Approximate values: calculated results with some random noise added.

[approximate HSE06 + spin-orbit coupling] The CBO (In0.4375Al0.5625As − AlAs0.5625Sb0.4375) for AlAs0.5625Sb0.4375/In0.4375Al0.5625As, strained to InP (001) is -0.16 eV.
For Zn0.6875Cd0.3125S0.125Se0.875/Zn0.5625Mg0.4375Se on GaAs(001), we find the approximate HSE06 + spin-orbit coupling CBO (Zn0.5625Mg0.4375Se − Zn0.6875Cd0.3125S0.125Se0.875) to be about 0.46 eV.
Approximate HSE06 + spin-orbit coupling | ZnS0.5Te0.5/Zn0.8125Mg0.1875Se, strained to ZnS0.5Te0.5 (110) | CBO (Zn0.8125Mg0.1875Se − ZnS0.5Te0.5) | about -0.47 eV
The CBO (Ge − GaP0.8125Sb0.1875) that approximate HSE06 + spin-orbit coupling assigns to GaP0.8125Sb0.1875/Ge, strained to Ge (110) (remark: this method failed a lab check: barrier for electrons) is -0.18 eV.
Density functional theory with approximate dielectric-dependent hybrid + spin-orbit coupling puts the CBO (Ba0.5Sr0.5ZrO3 − LaInO3) for LaInO3/Ba0.5Sr0.5ZrO3, strained to LaInO3 (001) (remark: this method failed a lab check: barrier for electrons) at 0.1 eV.
We report the approximate HSE06 + spin-orbit coupling CBO (GaAs − Al0.25Ga0.75As0.9375P0.0625) for Al0.25Ga0.75As0.9375P0.0625/GaAs, strained to GaAs (001) as about -0.2 eV.
Next is InAs/In0.125Ga0.875As0.125Sb0.875, strained to GaSb (001), where approximate HSE06 + spin-orbit coupling puts the CBO (In0.125Ga0.875As0.125Sb0.875 − InAs) at about 0.30 eV.
The approximate HSE06 + spin-orbit coupling result for the CBO (Al0.4375Ga0.5625Sb − MgS0.5Te0.5) of MgS0.5Te0.5/Al0.4375Ga0.5625Sb, strained to InAs (110) (remark: this method failed a lab check: barrier for electrons) is 0.28 eV.
The CBO (In0.0625Al0.1875Ga0.75As − In0.3125Ga0.6875P) that approximate HSE06 + spin-orbit coupling assigns to In0.3125Ga0.6875P/In0.0625Al0.1875Ga0.75As, strained to GaAs (001) is -0.42 eV.
For a system consisting of In0.1875Ga0.8125As0.6875Sb0.3125/AlAs0.625Sb0.375, strained to AlAs0.625Sb0.375 (001), the approximate HSE06 + spin-orbit coupling CBO (AlAs0.625Sb0.375 − In0.1875Ga0.8125As0.6875Sb0.3125) is about 0.6 eV.
